Estimated by a model fitted to DFT

When a film of cubic MgAu(100) on hexagonal NaO(101̄0) is calculated with surrogate r2SCAN+rVV10 (remark: this method failed a lab check: work of separation), the work of separation (WoS) is 2.01 J/m^2.
When Im-3m Ir3Ge7(100) on I-4 Cu2ZnGeTe4(001) is calculated with surrogate r2SCAN+rVV10 (remark: this method failed a lab check: work of separation), the work of separation (WoS) is 1.32 J/m^2.
When P6/mmm YCu5(0001) on Fm-3m TbTe(100) is calculated with surrogate r2SCAN+rVV10, the work of separation (WoS) is 1.61 J/m^2.
We ran surrogate r2SCAN+rVV10 on a film of tetragonal Zr₂Ni(101) on tetragonal AgAlS₂(101) (remark: this method failed a lab check: work of separation) and found that its work of separation (WoS) is 2.63 J/m^2.
When P-3m1 Ba5Nb4O15(0001) on R-3m Ba3Nb2O8(0001) is calculated with surrogate r2SCAN+rVV10, the work of separation (WoS) is 1.52 J/m^2.
When Fm-3m Cu(111) on Pnma MoGe2(101) is calculated with surrogate r2SCAN+rVV10, the work of separation (WoS) is 2.95 J/m^2.
When a film of hexagonal K₃P(0001) on wurtzite-derived Zn₂PN₃(100) is calculated with surrogate r2SCAN+rVV10, the work of separation (WoS) is 0.56 J/m^2.
When a film of tetragonal MgSiAs₂(110) on hexagonal BeO(101̄0) is calculated with surrogate r2SCAN+rVV10, the work of separation (WoS) is 0.98 J/m^2.
We ran surrogate r2SCAN+rVV10 on Fm-3m CaS(100) on P4/nmm LaOF(100) and found that its work of separation (WoS) is 1.08 J/m^2.
We ran surrogate r2SCAN+rVV10 on a La(001) coating on ZrC(110) (remark: this method has passed no lab check, and failed one on pairs that react) and found that its interfacial cleavage energy is 3.38 J/m^2.
When a film of A15 W(110) on quartz-type AlAsO₄(011̄2) is calculated with surrogate r2SCAN+rVV10 (remark: this method failed a lab check: work of separation), the work of separation (WoS) is 3.11 J/m^2.
When a K(110) coating on PdCoO₂(011̄2) is calculated with surrogate r2SCAN+rVV10 (remark: this method has passed no lab check, and failed one on pairs that react), the interfacial cleavage energy is 1.16 J/m^2.
When a film of hexagonal Cr₂AlC(0001) on tetragonal BaNb₄O₆(001) is calculated with surrogate r2SCAN+rVV10, the work of separation (WoS) is 2.14 J/m^2.
When a film of tetragonal TmOI(001) on orthorhombic Rh₂O₃(100) is calculated with surrogate r2SCAN+rVV10, the work of separation (WoS) is 0.85 J/m^2.
We ran surrogate r2SCAN+rVV10 on a film of cubic LaRu₂(111) on trigonal Mg₃Sb₂(0001) (remark: this method failed a lab check: work of separation) and found that its work of separation (WoS) is 2.22 J/m^2.
We ran surrogate r2SCAN+rVV10 on a Nb(110) coating on α-silicon nitride-structured Si₃N₄(0001) (remark: this method failed its lab check) and found that its interfacial cleavage energy is 2.99 J/m^2.
We ran surrogate r2SCAN+rVV10 on a film of orthorhombic PtGe(011) on trigonal Tm₂O₂S(011̄1) (remark: this method failed a lab check: work of separation) and found that its work of separation (WoS) is 1.1 J/m^2.
We ran surrogate r2SCAN+rVV10 on a film of delafossite PtCoO₂(0001) on face-centered cubic Pd(100) and found that its work of separation (WoS) is 4.85 J/m^2.
When Pm-3m ScRh3(100) on P63/mcm Sc5Ge3(10-10) is calculated with surrogate r2SCAN+rVV10, the work of separation (WoS) is 4.71 J/m^2.
When a film of orthorhombic PtSi(100) on hexagonal Sr(0001) is calculated with surrogate r2SCAN+rVV10, the work of separation (WoS) is 2.6 J/m^2.
We ran surrogate r2SCAN+rVV10 on a film of NaCl-type HoS(100) on orthorhombic PdSi(011) and found that its work of separation (WoS) is 1.67 J/m^2.
When a film of monoclinic Pt₃Si(111̄) on monoclinic Te₂O₅(101̄) is calculated with surrogate r2SCAN+rVV10 (remark: this method failed a lab check: work of separation), the work of separation (WoS) is 1.67 J/m^2.
When a film of cubic CoSi(100) on hexagonal NbSe₂(0001) is calculated with surrogate r2SCAN+rVV10, the work of separation (WoS) is 1.35 J/m^2.
When a film of orthorhombic HfGeTe₄(010) on cubic MgTe₂(110) is calculated with surrogate r2SCAN+rVV10, the work of separation (WoS) is 0.21 J/m^2.